Surrogate-model predictions

compound & space group & system & method & remark & result \\
\hline
wurtzite GaN & P63mc & 1NN complex of P substituting for Ga with the Ga vacancy & ML-HSE06 & shallow levels aren't counted & transition level above valence band (+1/0) 1.16 eV \\
orthorhombic Si2N2O & - & Be_i defect as a nearest neighbour of O at a site normally held by N & ML-estimated HSE06 & shallow levels aren't counted & energy of the +1/-1 transition above the valence band top 4.59 eV \\
zinc-blende SiGe & F-43m & interstitial O atom as a nearest neighbour of Bi substituting for Si, an ordered alloy & ML-HSE06 & shallow levels aren't counted & transition level above valence band (+1/-1) 1.03 eV \\
diamond (C) & - & substitutional O on the C sublattice next to Se substituting for C & surrogate HSE06 & shallow levels aren't counted & position of the +1/0 level above the VBM 2.27 eV \\
zinc-blende GaAs & - & In-on-Ga substitution with a single Sn atom replacing Ga as its nearest neighbour & ML-estimated HSE06 & - & binding energy (positive if they attract) (Fermi level at mid-gap) -0.02 eV \\
germanium & - & nearest-neighbor pair of a Fe atom at an interstitial site and Ti on the Ge site & ML-predicted HSE06 & - & fixed-charge binding energy for Ti_Ge(0) + Fe_i(0) → Ti_Ge–Fe_i(0) 0.27 eV \\
sapphire (Al2O3) & - & substitutional K on the Al site and the Al monovacancy on neighbouring sites & ML-HSE06 & - & neutral complex dissociation energy 3.18 eV \\
wurtzite ZnO & - & Fe on Zn's site next to interstitial Na & ML-estimated HSE06 & - & binding energy of the +1 complex 0.11 eV \\
HfZrO4 & Pc & Sr_Hf substitutional defect in the first coordination shell of Cu on the Hf sublattice, an ordered alloy & ML-predicted HSE06 & shallow levels aren't counted & -2/-3 level, VBM-referenced 1.7 eV \\
rock-salt MgO & - & substitutional zinc on the magnesium sublattice beside hafnium substituting for magnesium & ML-predicted HSE06 & - & binding energy for Hf_Mg(+2) + Zn_Mg(0) → Hf_Mg–Zn_Mg(+2) 0.2 eV \\
A-La2O3 & - & single Mg atom replacing La as a nearest neighbour of the C_O substitutional defect & ML-HSE06 & shallow levels aren't counted & ε(+1/-1) − E_V 3.4 eV \\
hexagonal BN & - & F_i-Mn_i complex & estimated HSE06 & - & binding energy with pair and constituents neutral 4.9 eV \\
ceria (CeO2) & - & nearest-neighbor pair of substitutional magnesium on the cerium sublattice and aluminum in place of one cerium atom & ML-HSE06 & shallow levels aren't counted & location of ε(-1/-3) above the valence band edge 1.45 eV \\
α-quartz SiO2 & - & single Be atom replacing Si as a nearest neighbour of a single O interstitial & ML-HSE06 & shallow levels aren't counted & location of ε(-2/-4) above the valence band edge 5.98 eV \\
zinc-blende GaP & - & N_P substitutional defect with Br occupying one P site as its nearest neighbour & surrogate HSE06 & - & energy released by the reaction Br_P(+1) + N_P(0) → Br_P–N_P(+1) 0.18 eV \\
Si & - & pair made of a substitutional Ge dopant and an interstitial vanadium atom & surrogate HSE06 & - & binding energy (isolated defects minus complex) for Ge_Si^× + vanadium_i^•• → (Ge_Si-vanadium_i)^•• 0.01 eV \\
α-CaF2 & - & Zn_Ca-V_F pair & ML-estimated HSE06 & - & E_B (neutral) 0.9 eV \\
BeO & - & -1 state of Be-site La with an adjacent Be vacancy, wurtzite & ML-predicted r2SCAN & - & migration energy 2.64 eV \\
zinc-blende ZnS & - & complex of an arsenic atom occupying a zinc site and a sulfur vacancy & ML-predicted HSE06 & - & charge-neutral pair binding energy 1.31 eV \\
ZrO2 & P21/c & interstitial Au [+2], monoclinic & surrogate HSE06 & - & migration barrier 3.12 eV \\
bulk 2H-WS2 & - & single Sc atom replacing W paired with Re at a site normally held by W at nearest-neighbour distance & surrogate HSE06 & - & neutral-state association energy 1.63 eV \\
beta-Si3N4 & - & nearest-neighbor pair of Sn on the Si site and an In atom occupying a Si site & ML-predicted HSE06 & - & energy gain upon In_Si(+1) + Sn_Si(0) → In_Si–Sn_Si(+1) 0.01 eV \\
anatase TiO2 & I41/amd & Te at an O site next to an extra, interstitial F atom & ML-HSE06 & shallow levels aren't counted & +7/+5 ionization level above the VBM 1.06 eV \\
bixbyite In2O3 & - & Fe on In's site next to Mo on In's site & surrogate HSE06 & - & binding energy (positive if they attract) (Fe_In(0) + Mo_In(+3) → Fe_In–Mo_In(+3)) 0.17 eV \\
fluorite-type NiSi2 & - & Mo_Si + V_Si complex & estimated r2SCAN & - & migration barrier 1.79 eV \\
4H-SiC & P63mc & boron on the silicon site paired with substitutional magnesium on the silicon sublattice & ML-estimated HSE06 & shallow levels aren't counted & transition level above valence band (+1/0) 0.13 eV \\
zinc-blende ZnSe & - & +4 state of the Ti interstitial & ML-predicted r2SCAN & - & long-range migration barrier 1.81 eV \\
CuAu-type InGaAs2 & - & nearest-neighbor pair of a lutetium atom occupying an indium site and calcium on the gallium site, an ordered alloy & ML-HSE06 & - & binding energy (positive if they attract) (Ca_Ga(-1) + Lu_In(0) → Ca_Ga–Lu_In(-1)) -0.05 eV \\
zinc-blende InP & - & Cd on In's site next to interstitial Cl & estimated HSE06 & shallow levels aren't counted & 0/-2 transition level relative to the CBM (downward) 0.12 eV \\
monoclinic HfO2 & P21/c & Li_Hf-Sc_Hf complex & ML-estimated HSE06 & - & binding energy (positive if they attract) (Fermi level at mid-gap) -0.53 eV \\
rutile SnO2 & - & indium replacing a tin atom next to lithium at a tin site & ML-estimated HSE06 & - & reaction energy gain for In_Sn(0) + Li_Sn(+1) → In_Sn–Li_Sn(+1) 1.27 eV \\
InGaZnO4 & P2/m & Y on In's site next to Zr on In's site, an ordered alloy & ML-estimated HSE06 & - & neutral binding energy 0.14 eV \\